{"compound": "Ta(110) [Im-3m] on top of CuI(100) [F-43m]", "method": "ML-r2SCAN+rVV10 with HSE06 band edges", "remark": "this method failed a lab check", "barrier height ΦBn [eV]": 1.8}
{"compound": "Pnma HfSi(001) on Fm-3m BaO(100)", "method": "ML-r2SCAN+rVV10 with HSE06 band edges", "remark": "this method failed a lab check", "barrier height ΦBn [eV]": 0.1}
{"compound": "P63/mmc Mg(0001) on Ia-3 Lu2O3(110)", "method": "ML-r2SCAN+rVV10 with HSE06 band edges", "remark": "this method failed a lab check", "barrier height ΦBn [eV]": 1.3}
{"compound": "RuAl(111) [Pm-3m] on top of RuSb₂(010) [Pnnm]", "method": "ML-r2SCAN+rVV10 with HSE06 band edges", "remark": "this method failed a lab check", "barrier height ΦBn [eV]": -0.1}
{"compound": "TaN(10-10) [P-62m] on top of CaP(10-10) [P-62m]", "method": "ML-r2SCAN+rVV10 with HSE06 band edges", "remark": "this method failed a lab check", "barrier height ΦBn [eV]": 0.3}
{"compound": "P4/mmm PdHg(101) on I-43d Bi4Si3O12(110)", "method": "ML-r2SCAN+rVV10 with HSE06 band edges", "remark": "this method failed a lab check", "barrier height ΦBn [eV]": 2.3}
{"compound": "IrO₂(110) [P4₂/mnm] on top of Cu₃TaSe₄(100) [P-43m]", "method": "ML-r2SCAN+rVV10 with HSE06 band edges", "remark": "this method failed a lab check", "barrier height ΦBn [eV]": 1.5}
{"compound": "Pm-3m CoAl(100) on Fm-3m CaO(100)", "method": "ML-r2SCAN+rVV10 with HSE06 band edges", "remark": "this method failed a lab check", "barrier height ΦBn [eV]": 1.7}
{"compound": "Ta₄AlC₃(0001) [P6₃/mmc] on top of SrZrO₃(010) [Pnma]", "method": "ML-r2SCAN+rVV10 with HSE06 band edges", "remark": "this method failed a lab check", "barrier height ΦBn [eV]": 1.2}
{"compound": "Co₂FeAl(110) [Fm-3m] on top of InGaN₂(010) [Pmc2₁] [wurtzite (10-10)]", "method": "ML-r2SCAN+rVV10 with HSE06 band edges", "remark": "this method failed a lab check", "barrier height ΦBn [eV]": 0.0}
{"compound": "NbSe₂(0001) [P6₃/mmc] on top of SrTa₄O₁₁(11-20) [P6₃22]", "method": "ML-r2SCAN+rVV10 with HSE06 band edges", "remark": "this method failed a lab check", "barrier height ΦBn [eV]": 3.0}
{"compound": "HoMg(100) [Pm-3m] on top of LuN(100) [Fm-3m]", "method": "ML-r2SCAN+rVV10 with HSE06 band edges", "remark": "this method failed a lab check; 4f levels left out", "barrier height ΦBn [eV]": -0.2}
{"compound": "Mo(100) [Im-3m] on top of RbAu(110) [Pm-3m]", "method": "ML-r2SCAN+rVV10 with HSE06 band edges", "remark": "this method failed a lab check", "barrier height ΦBn [eV]": -0.1}
{"compound": "Ir(111) [Fm-3m] on top of Ag₂BaSnS₄(010) [I222], coincidence cell 2", "method": "ML-r2SCAN+rVV10 with HSE06 band edges", "remark": "this method failed a lab check", "barrier height ΦBn [eV]": 1.1}
{"compound": "NiSb₂(110) [Pnnm] on top of CaS(100) [Fm-3m]", "method": "ML-r2SCAN+rVV10 with HSE06 band edges", "remark": "this method failed a lab check", "barrier height ΦBn [eV]": 1.7}
{"compound": "TiSi₂(010) [Fddd] on top of Na₂Se(111) [Fm-3m]", "method": "ML-r2SCAN+rVV10 with HSE06 band edges", "remark": "this method failed a lab check", "barrier height ΦBn [eV]": 0.9}
{"compound": "NiSi₂(110) [Fm-3m] on top of CaO(100) [Fm-3m]", "method": "ML-r2SCAN+rVV10 with HSE06 band edges", "remark": "this method failed a lab check", "barrier height ΦBn [eV]": 2.9}
{"compound": "TaIr₃(100) [Pm-3m] on top of KMgH₃(100) [Pm-3m]", "method": "ML-r2SCAN+rVV10 with HSE06 band edges", "remark": "this method failed a lab check", "barrier height ΦBn [eV]": 0.7}
{"compound": "SrRuO₃(010) [Pnma] on top of Ga₂O₃(100) [C2/m]", "method": "ML-r2SCAN+rVV10 with HSE06 band edges", "remark": "this method failed a lab check", "barrier height ΦBn [eV]": 0.9}
{"compound": "Nd(0001) [P6₃/mmc] on top of MgO(100) [Fm-3m], coincidence cell 2", "method": "ML-r2SCAN+rVV10 with HSE06 band edges", "remark": "this method failed a lab check; 4f levels left out", "barrier height ΦBn [eV]": 2.1}
{"compound": "Fm-3m Au(111) on I-42m Cu2WS4(001)", "method": "ML-r2SCAN+rVV10 with HSE06 band edges", "remark": "this method failed a lab check", "barrier height ΦBn [eV]": 0.6}
{"compound": "Ni₃Sn₄(100) [C2/m] on top of La₄Ti₃O₁₂(10-14) [R-3], coincidence cell 2", "method": "ML-r2SCAN+rVV10 with HSE06 band edges", "remark": "this method failed a lab check", "barrier height ΦBn [eV]": 1.0}
{"compound": "Ni₃S₂(01-12) [R32] on top of Bi₂Te₂Se(0001) [R-3m]", "method": "ML-r2SCAN+rVV10 with HSE06 band edges", "remark": "this method failed a lab check", "barrier height ΦBn [eV]": -0.7}
{"compound": "GdSb(100) [Fm-3m] on top of InGaZnO₄(11-20) [R3m]", "method": "ML-r2SCAN+rVV10 with HSE06 band edges", "remark": "this method failed a lab check; 4f levels left out", "barrier height ΦBn [eV]": -0.1}